{"formula": "NiCuIn3", "sg": "#178", "xc": "ML-r2SCAN+rVV10", "ΔHf [eV atom⁻¹]": -0.1}
{"formula": "KTi3N4", "sg": "P3m1", "xc": "ML-r2SCAN meta-GGA", "ΔHf [eV atom⁻¹]": -1.5}
{"formula": "ZrCdV2O8", "sg": "#7", "xc": "ML-r2SCAN meta-GGA", "ΔHf [eV atom⁻¹]": -2.7}
{"formula": "Ge5BO3", "sg": "#4", "xc": "ML-GGA-PBEsol", "ΔHf [eV atom⁻¹]": -1.1}
{"formula": "GaPaAu6", "sg": "#12", "xc": "ML-r2SCAN+rVV10", "ΔHf [eV atom⁻¹]": -0.3}
{"formula": "Ta3RuPt2", "sg": "#51", "xc": "ML-r2SCAN meta-GGA", "ΔHf [eV atom⁻¹]": -0.5}
{"formula": "Mg2BeO3", "sg": "#136", "xc": "ML-r2SCAN meta-GGA", "ΔHf [eV atom⁻¹]": -2.9}
{"formula": "Zr4RhIr3", "sg": "I4/mmm", "xc": "ML-r2SCAN meta-GGA", "ΔHf [eV atom⁻¹]": -0.9}
{"formula": "TmZrPtAgSn2", "sg": "R3m", "xc": "ML-r2SCAN+rVV10", "ΔHf [eV atom⁻¹]": -0.9}
{"formula": "TiCu3Si3", "sg": "P4/nmm", "xc": "ML-r2SCAN meta-GGA", "ΔHf [eV atom⁻¹]": -0.2}
{"formula": "YZn4Si2", "sg": "#55", "xc": "ML-r2SCAN meta-GGA", "ΔHf [eV atom⁻¹]": -0.3}
{"formula": "SrPbHgO2Cl2", "sg": "#8", "xc": "ML-r2SCAN meta-GGA", "ΔHf [eV atom⁻¹]": -1.8}
{"formula": "CaYGa2", "sg": "#123", "xc": "ML-r2SCAN meta-GGA", "ΔHf [eV atom⁻¹]": -0.6}
{"formula": "SbO2F6", "sg": "#5", "xc": "ML-r2SCAN+rVV10", "ΔHf [eV atom⁻¹]": -1.6}
{"formula": "NiSiSe4", "sg": "P2/m", "xc": "ML-r2SCAN+rVV10", "ΔHf [eV atom⁻¹]": -0.3}
{"formula": "Fe6Pt3C", "sg": "#193", "xc": "ML-r2SCAN meta-GGA", "ΔHf [eV atom⁻¹]": -0.1}